Estimates, from a fitted model

ML-estimated linear expansion coefficient [10⁻⁶/K]:
Sm4Fe3O12: 10.4
Li₂MnSi₃: 15.6
Ho₄LiTe: 13.1
Cs₃P: 37.9
AlC₄GeMn₆: 12.0
Na8PtSe6: 30.5
GePd₂ (P6̄2m): 16.9